Surrogate-model predictions for materials that may not exist (not simulated directly)

Calculations on a S monovacancy (V<sub>S</sub>) in Li<sub>3</sub>TaS<sub>4</sub> (space group No. 215) with ML-DD-RSH-CAM (remark: further charges may be stable) yield a charge-state transition level (+/0) referenced to the VBM of 2.62 eV.
With ML-r2SCAN+rVV10 with HSE06 band edges, we obtain for a W-on-Nb substitution (W<sub>Nb</sub>) in Cu<sub>3</sub>NbTe<sub>4</sub> (space group No. 215) (remark: further charges may be stable) a charge-state transition level (+/0) referenced to the VBM of 1.11 eV.
Calculations on a Cu-on-Mg substitution (Cu<sub>Mg</sub>) in Mg<sub>3</sub>P<sub>2</sub> (magnesium phosphide) (space group No. 206) with ML-HSE06 (remark: further charges may be stable) yield a charge-state transition level (+/0) referenced to the VBM of 0.13 eV.
Calculations on a Si-on-Al substitution (Si<sub>Al</sub>) in GaAlAs<sub>2</sub> (space group No. 160) with ML-HSE06 (remark: further charges may be stable) yield a charge-state transition level (+/0) referenced to the VBM of 1.74 eV.
Calculations on a Mn-on-In substitution (Mn<sub>In</sub>) in Sr<sub>3</sub>Ca<sub>4</sub>InSn<sub>3</sub>Au (space group No. 21) with ML-HSE06 (remark: further charges may be stable) yield a charge-state transition level (+/0) referenced to the VBM of 0.02 eV.
With ML-r2SCAN with HSE06 band edges, we obtain for a Sm-on-La substitution (Sm<sub>La</sub>) in LaCuS<sub>2</sub> (space group No. 14) (remark: further charges may be stable; 4f levels left out) a charge-state transition level (+/0) referenced to the VBM of 0.01 eV.
With ML-r2SCAN with HSE06 band edges, we obtain for a Sn self-interstitial (Sn<sub>i</sub>) in SrCaSn (space group No. 62) (remark: further charges may be stable) a charge-state transition level (+/0) referenced to the VBM of 0.34 eV.
Calculations on antisite N on the Al sublattice (N<sub>Al</sub>) in InAlN<sub>2</sub> (space group No. 26) with ML-r2SCAN with HSE06 band edges (remark: further charges may be stable) yield a charge-state transition level (+/0) referenced to the VBM of 1.60 eV.
Calculations on V on Pt's site in PtS (space group P42/mmc) with ML-r2SCAN with HSE06 band edges (remark: further charges may be stable) yield a charge-state transition level (+/0) referenced to the VBM of 0.85 eV.
With ML-HSE06, we obtain for Ru on Ge's site in Rb3AuGe4 (space group Pmmn) (remark: further charges may be stable) a charge-state transition level (+/0) referenced to the VBM of 0.25 eV.
With ML-DD-RSH-CAM, we obtain for an In monovacancy (V<sub>In</sub>) in In<sub>7</sub>Cr<sub>9</sub>S<sub>24</sub> (space group No. 8) (remark: further charges may be stable) a charge-state transition level (+/0) referenced to the VBM of 0.54 eV.
With ML-r2SCAN+rVV10 with HSE06 band edges, we obtain for Se vacancy in AsSiSe3 (space group R-3) (remark: further charges may be stable) a charge-state transition level (+/0) referenced to the VBM of 0.30 eV.
With ML-HSE06, we obtain for an O monovacancy (V<sub>O</sub>) in Mg<sub>2</sub>RhTaO<sub>6</sub> (space group No. 87) (remark: further charges may be stable) a charge-state transition level (+/0) referenced to the VBM of 1.59 eV.
Calculations on C on Zn's site in BaSrZn2O2Se2 (space group P3m1) with ML-r2SCAN with HSE06 band edges (remark: further charges may be stable) yield a charge-state transition level (+/0) referenced to the VBM of 2.01 eV.
Calculations on antisite As on the In sublattice (As<sub>In</sub>) in InAs (indium(III) arsenide) (space group No. 216) with ML-r2SCAN (remark: further charges may be stable) yield a charge-state transition level (+/0) referenced to the VBM of 0.41 eV.
Calculations on antisite Sr on the Cu sublattice (Sr<sub>Cu</sub>) in SrCuScSeS<sub>2</sub> (space group No. 63) with ML-HSE06 (remark: further charges may be stable) yield a charge-state transition level (+/0) referenced to the VBM of 1.71 eV.
Calculations on a Ge self-interstitial (Ge<sub>i</sub>) in ZrGeO<sub>4</sub> (zirconium germanate) (space group No. 216) with ML-HSE06 (remark: further charges may be stable) yield a charge-state transition level (+/0) referenced to the VBM of 4.17 eV.
With ML-DD-RSH-CAM, we obtain for a F-on-O substitution (F<sub>O</sub>) in BaZr<sub>4</sub>(AsO<sub>4</sub>)<sub>6</sub> (space group No. 148) (remark: further charges may be stable) a charge-state transition level (+/0) referenced to the VBM of 5.38 eV.
With ML-HSE06, we obtain for a Mg-on-Cu substitution (Mg<sub>Cu</sub>) in CuInO<sub>2</sub> (copper indium oxide) (space group No. 166) (remark: further charges may be stable) a charge-state transition level (+/0) referenced to the VBM of 1.63 eV.
Calculations on antisite P on the Al sublattice (P<sub>Al</sub>) in In<sub>7</sub>AlP<sub>8</sub> (space group No. 216) with ML-HSE06 (remark: further charges may be stable) yield a charge-state transition level (+/0) referenced to the VBM of 1.00 eV.
Calculations on a vanadium monovacancy (v<sub>V</sub>) in LaVO<sub>4</sub> (lanthanum vanadate) (space group No. 88) with ML-r2SCAN with HSE06 band edges (remark: further charges may be stable) yield a charge-state transition level (+/0) referenced to the VBM of 2.34 eV.
With ML-HSE06, we obtain for antisite In on the Sr sublattice (In<sub>Sr</sub>) in SrIn<sub>2</sub>Se<sub>4</sub> (space group No. 70) (remark: further charges may be stable) a charge-state transition level (+/0) referenced to the VBM of 1.04 eV.
With ML-r2SCAN with HSE06 band edges, we obtain for Mo on Sc's site in Sc2Mo3O12 (space group Pbcn) (remark: further charges may be stable) a charge-state transition level (+/0) referenced to the VBM of 3.28 eV.
Calculations on La on Ca's site in CaSiO3 (space group C2/c) with ML-r2SCAN with HSE06 band edges (remark: further charges may be stable) yield a charge-state transition level (+/0) referenced to the VBM of 6.03 eV.
Calculations on a La-on-Ca substitution (La<sub>Ca</sub>) in Ca<sub>2</sub>TiSnSi<sub>2</sub>O<sub>10</sub> (space group No. 2) with ML-r2SCAN with HSE06 band edges (remark: further charges may be stable) yield a charge-state transition level (+/0) referenced to the VBM of 3.88 eV.
Calculations on an Al self-interstitial (Al<sub>i</sub>) in ScAlP<sub>2</sub> (space group No. 33) with ML-r2SCAN with HSE06 band edges (remark: further charges may be stable) yield a charge-state transition level (+/0) referenced to the VBM of 2.15 eV.
Calculations on an Er-on-Ba substitution (Er<sub>Ba</sub>) in BaMg(CO<sub>3</sub>)<sub>2</sub> (barium magnesium carbonate) (space group No. 148) with ML-r2SCAN with HSE06 band edges (remark: further charges may be stable; 4f levels left out) yield a charge-state transition level (+/0) referenced to the VBM of 4.86 eV.
Calculations on a C monovacancy (V<sub>C</sub>) in YAl<sub>3</sub>C<sub>3</sub> (space group No. 194) with ML-r2SCAN with HSE06 band edges (remark: further charges may be stable) yield a charge-state transition level (+/0) referenced to the VBM of 0.64 eV.
With ML-DD-RSH-CAM, we obtain for H in an interstitial position (H<sub>i</sub>) in Y<sub>2</sub>W<sub>3</sub>O<sub>12</sub> (yttrium tungstate) (space group No. 60) (remark: further charges may be stable) a charge-state transition level (+/0) referenced to the VBM of 6.09 eV.
With ML-r2SCAN+rVV10 with HSE06 band edges, we obtain for Cu on Mg's site in Mg3Sb2 (space group P-3m1) (remark: further charges may be stable) a charge-state transition level (+/0) referenced to the VBM of 0.01 eV.
Calculations on a Cr-on-Ga substitution (Cr<sub>Ga</sub>) in CuGa<sub>3</sub>As<sub>2</sub>Se<sub>2</sub> (space group No. 115) with ML-DD-RSH-CAM (remark: further charges may be stable) yield a charge-state transition level (+/0) referenced to the VBM of 0.01 eV.
With ML-HSE06, we obtain for a Sr self-interstitial (Sr<sub>i</sub>) in Sr<sub>3</sub>Ti<sub>2</sub>O<sub>7</sub> (space group No. 139) (remark: further charges may be stable) a charge-state transition level (+/0) referenced to the VBM of 3.52 eV.